{"compound": "a-Bi₄₁.₃Sr₆.₂O₂₁.₆N₃₁", "method": "ML-r2SCAN+rVV10", "remark": "a learned potential made the glass", "per-atom formation energy [eV/atom]": -0.6}
{"compound": "ZrW₂N₄", "space_group": "P3̄1m", "system": "(101̄1) surface plane", "method": "ML-DFT-r2SCAN", "E_surf [J m-2]": 2.1}
{"compound": "Sr₂Sm", "space_group": "Cmce", "method": "ML-DFT-HSE06", "remark": "4f levels left out", "predicted band gap E_g [eV]": 0.0}
{"compound": "TaCo₂Cu", "space_group": "P4/mmm", "method": "ML-DFT-r2SCAN", "formation energy per atom [eV/atom]": 0.0}